- Zn$_{4}$MgTe$_{5}$ in I$\bar{4}$m2, no. 119: ML-DFT (r2SCAN) atomisation energy per atom 2.55 eV atom⁻¹
- Ga$_{5}$TiZr$_{6}$ in Cmmm, no. 65: ML-DFT (r2SCAN) atomisation energy per atom 4.96 eV atom⁻¹